Within ML-DFT (r2SCAN), TaCuGaSi2 (space group I-4m2) is found to have a resistivity times mean free path along best axis of 14.6 ×10⁻¹⁶ Ω m².